Machine-learning estimates for possibly hypothetical materials (not first-principles results):

Formula; Functional; Interface energy [J m-2]
V3Ge/AlGaSb2(001) metal-semiconductor junction; ML-r2SCAN meta-GGA; 1.12
Nb3Ga2/Si(111) metal-semiconductor junction; ML-r2SCAN meta-GGA; 0.77
IrO2/ZnS(110) metal-semiconductor junction; ML-r2SCAN meta-GGA; -0.11
PtIn2 on Si(110); ML-r2SCAN meta-GGA; 0.77
Zr3Ga2/BAs(110) metal-semiconductor junction; ML-r2SCAN meta-GGA; 0.07
NiZn/c-BN(110) metal-semiconductor junction; ML-r2SCAN meta-GGA; 3.70
PtBi/InGaAs2(001) metal-semiconductor junction; ML-r2SCAN meta-GGA; 0.58
ScCu2Ga on c-BN(110); ML-r2SCAN meta-GGA; 2.84
HfNi2Si2/ZnO(0001) metal-semiconductor junction; ML-r2SCAN meta-GGA; -1.69
Ni3Si/BeTe(001) metal-semiconductor junction; ML-r2SCAN meta-GGA; 1.52
Mo/O-terminated diamond(111) metal-semiconductor junction; ML-r2SCAN meta-GGA; -3.78
Mg2Y on diamond(110); ML-r2SCAN meta-GGA; 3.16
Hf3Rh5/β-Ga2O3(001) metal-semiconductor junction; ML-r2SCAN meta-GGA; -0.23
Ni2Si/InAlAs2(001) metal-semiconductor junction; ML-r2SCAN meta-GGA; 1.47
Er/β-Ga2O3(100) metal-semiconductor junction; ML-r2SCAN meta-GGA; -6.94
V/β-Ga2O3(001) metal-semiconductor junction; ML-r2SCAN meta-GGA; -1.86
NiGe/CdZnTe2(001) metal-semiconductor junction; ML-r2SCAN meta-GGA; 1.15
AuSn/InGaP2(001) metal-semiconductor junction; ML-r2SCAN meta-GGA; 0.60
La5Si3/3C-SiC(100) metal-semiconductor junction; ML-r2SCAN meta-GGA; 1.53
Nb3Ga on Ge(001); ML-r2SCAN meta-GGA; 0.52
MoSi2/CdSe(10-10) metal-semiconductor junction; ML-r2SCAN meta-GGA; 1.89
Rh2Sn on CdS(0001); ML-r2SCAN meta-GGA; 0.75
TaV2/BeTe(001) metal-semiconductor junction; ML-r2SCAN meta-GGA; 0.91
Lu on AlN(000-1); ML-r2SCAN meta-GGA; 0.03